Estimated by a model fitted to DFT

When Fm-3m Al(110) on C2/c Pd5B2(100) is calculated with estimated r2SCAN+rVV10, the work of separation is 3.89 J/m².
When tetragonal Cu<sub>2</sub>ZnSnSe<sub>4</sub>(001)/cubic SrTiO<sub>3</sub>(110) is calculated with estimated r2SCAN+rVV10, the work of separation is 0.74 J/m².